Estimates, from a fitted model

# ML-estimated formation enthalpy [eV/at.]; ML-estimated bulk modulus B [GPa]; ML-estimated thermal conductivity k [W/(m K)]; ML-estimated highest zone-center phonon frequency [cm⁻¹]; ML-estimated Debye characteristic temperature [K]
TaN0.92O0.1: -1.23 312 22.7 688 413
Cs2CrS4: -1.06 14.3 0.91 542 151
Y2Ni0.95Fe0.05O4.13: -3.12 152 3.62 722 450
Na3WS3N: -0.95 23.5 1.34 819 218
NdB13C3O15: -2.22 93 11.8 1677 623
ZnP: -0.30 80 3.11 377 380
Nd2Hf2Se7: -1.81 69 0.85 234 227
Ba6Eu2Mg2Si2Ge3: -0.58 31.0 0.73 276 186
EuAlNi4: -0.42 124 18.7 334 330
Sn2Bi2O7: -1.66 167 2.90 728 406
Mg2O: -1.95 85 59 421 621
orthorhombic MgIn2Mo (Cmcm, No. 63): -0.02 87 12.9 279 292
Fe2SeO: -0.85 64 3.95 516 266
Br2N14Sr13W3: -1.18 67 1.89 903 290
BSb3Br12: -0.62 10.0 0.428 539 115
Fe2Te: -0.09 62 6.4 264 219
AsS5Sc5: -2.06 82 16.2 342 436
Mn2Tl: 0.12 69 8.2 202 228
LiI2: -0.89 13.7 0.72 232 134
MgMnSb2O6: -2.02 131 3.72 699 451
LiH2F3: -2.20 23.8 3.01 1996 387
potassium lutetium tetrafluoride: -3.97 54 2.98 450 299
Mo0.73Pt1.27: -0.30 283 40.5 203 365
thulium(III) bromide: -2.16 17.3 1.31 212 139
Pr2O2(CH2): -1.99 79 2.09 2157 332
CuAsS2: -0.27 51 1.79 374 303
Zr3Al4Ga4C9: -0.37 167 10.5 810 589
SiAgAsO4: -1.85 57 1.11 1017 317
nickel dioxide: -0.77 75 61 653 472
Ce2Te3O12: -2.02 91 3.02 825 353
Cs2TeI4: -1.05 8.6 0.356 155 95.2
V0.98Fe0.33P0.02Se2: -0.78 66 2.39 325 254